Ir-Cu-Ga compound Ir3CuGa4 [P4/mmm] by ML-r²SCAN => bulk modulus B 208 GPa
Mg-In compound Mg3In2 [R-3m] by ML-r²SCAN => rigidity modulus 17.2 GPa
Ta2MoC3 (tantalum molybdenum carbide) [P63/mmc], neutral vacant carbon site, C-rich by ML-r²SCAN => E_form 0.46 eV
InNbF6 [Fm-3m], (110) surface, from the bulk band edges by ML-HSE06 => valence band maximum below the vacuum level 7.78 eV
Y-Co-Os-Sn compound Y2CoOsSn2 [I-42d], (110) surface by ML-r²SCAN => surface formation energy 1.32 J/m^2
Ba2TiO4 (barium titanium oxide) [Pnma], chromium dopant on a titanium site by ML-r2SCAN with HSE06 band edges (remark: further charges may be stable) => (0/1-) defect level above the top of the valence band 4.48 eV
R3c BiAlO3 (11-20) deposited on F-43m ScNiSb (100), fit 2 by ML-r2SCAN+rVV10 (remark: this method failed a lab check) => work per unit area to separate the interface into two free surfaces 1.95 J/m^2
Cs2Pb2Se3 [C2/c], (10-2) surface by ML-r2SCAN+rVV10 => surface formation energy 0.26 J/m^2
glassy silicon aluminum oxide (Al/(Si+Al) = 0.19) by ML-r²SCAN (remark: a learned potential made the glass) => E_form -2.93 eV/atom
glassy silicon yttrium oxide (Y/(Si+Y) = 0.16) by ML-r²SCAN (remark: a learned potential made the glass) => static k value 5.49
Y5Bi4Sb (yttrium bismuth antimonide) [Immm] by ML-r2SCAN+rVV10 => rigidity modulus 37.9 GPa
BaSrMgTe3 [Cmcm] by ML-r²SCAN => predicted electronic band gap 2.01 eV
Sr3In2O6 (strontium indium oxide) [I4/mmm], migration of the oxygen vacancy, ion charge: -2, path: the easiest by ML-r2SCAN on a learned potential's paths => diffusion barrier 0.47 eV
InBiS3 (indium bismuth sulfide) [Pnma], interstitial indium (In_i) diffusion, ion charge: 3, path: the easiest by ML-r2SCAN+rVV10 on a learned potential's paths => diffusion barrier 0.73 eV
Ni5Ti3 [P63/mcm], (11-22) surface by ML-r²SCAN => surface formation energy 2.21 J/m^2
SrGa2P2 [C2], P on Sr's site by ML-r2SCAN with HSE06 band edges (remark: further charges may be stable) => (1+/0) defect level above the top of the valence band 0.35 eV